Machine-learning estimates, not calculations

crystal; method; remark; work of separation [J/m²]
AgGaS₂(101)/MgSiAs₂(101); ML-r²SCAN+rVV10; -; 0.8
C2/m Ga2O3(100) on I-42d AgGaS2(101); ML-r²SCAN+rVV10; -; 0.4
Ta₂AlC(0001)/RbYS₂(11-20); ML-r²SCAN+rVV10; this method failed a lab check: work of separation; 1.6
Pm-3m YPt3(111) on Pm-3m FeNi3(111); ML-r²SCAN+rVV10; -; 3.6